Estimated by a model fitted to DFT

Compound & Method & Remark & Ideal work of separation [J/m2] \\
\hline
orthorhombic Cu3Ge (001)/orthorhombic BaCu2S2 (100) junction & estimated r2SCAN+rVV10 & this method failed a lab check: work of separation & 1.8 \\
Cu3Au-type NbIr3 (110)/hexagonal Ti2AlC (0001) junction & estimated r2SCAN+rVV10 & - & 6.17 \\
zinc-blende BN (100)/ferroelectric orthorhombic HfO2 (100) junction & estimated r2SCAN+rVV10 & - & 4.95 \\
face-centered cubic Au (110)/cubic GaAs (100) junction & estimated r2SCAN+rVV10 & this method failed a lab check: work of separation & 1.74 \\
cubic SrSe (100)/cubic AlP (100) junction & estimated r2SCAN+rVV10 & - & 0.79 \\
Pm-3m TaIr3(111) on I4/mmm NbPd3(001) & estimated r2SCAN+rVV10 & - & 5.4 \\
Fm-3m NbN(100) on Pnnm PtGe2(101) & estimated r2SCAN+rVV10 & - & 1.99 \\
cubic FeRh (111)/body-centered cubic Na (110) junction & estimated r2SCAN+rVV10 & - & 1.73 \\
orthorhombic NiSi (011)/hexagonal Mg (10-10) junction & estimated r2SCAN+rVV10 & - & 2.68 \\
orthorhombic BaPd (010)/hexagonal WB2 (0001) junction & estimated r2SCAN+rVV10 & - & 1.73 \\
cubic CoAl (110)/tetragonal NdOBr (001) junction & estimated r2SCAN+rVV10 & this method failed a lab check: work of separation & 0.32 \\
cubic CoSi2 (110)/cubic Ca (110) junction & estimated r2SCAN+rVV10 & - & 3.09 \\
rhombohedral B13C2 (01-15)/cubic NaBr (100) junction & estimated r2SCAN+rVV10 & this method failed a lab check: work of separation & 0.39 \\
cubic HgF2 (111)/trigonal Er2O2Se (0001) junction & estimated r2SCAN+rVV10 & - & 1.76 \\
body-centered cubic Mo (110)/tetragonal MoSi2 (101) junction & estimated r2SCAN+rVV10 & - & 4.36 \\
hexagonal PdTe (10-10)/monoclinic Ni3Sn4 (20-1) junction & estimated r2SCAN+rVV10 & - & 1.29 \\